Bi4Te3Se3 in bilayer form was studied in ML-r2SCAN+rVV10 (remark: this method failed a lab check), where its work of separation equals 0.29 J/m². Within ML-HSE06 hybrid DFT, SrZr(BO3)2 (R-3) is found to have an estimated band gap of 6.4 eV. Hf9Ta3Ir20 (Cccm) was studied in ML-r2SCAN meta-GGA, where its bulk modulus equals 271 GPa. amorphous Si73B27 oxynitride with 21% N was studied in ML-r2SCAN meta-GGA (remark: a learned potential made the glass), where its static dielectric constant equals 4.3.